Surrogate-model predictions

Calculations on rhombohedral Ti<sub>8</sub>C<sub>5</sub>(0001) deposited on hexagonal zirconium diboride (0001) with surrogate r2SCAN+rVV10 yield a work of separation per unit area of 8.13 J m-2. Calculations on cubic AuZn(100) deposited on hexagonal thulium(0001) with surrogate r2SCAN+rVV10 yield a work of separation per unit area of 3.58 J m-2.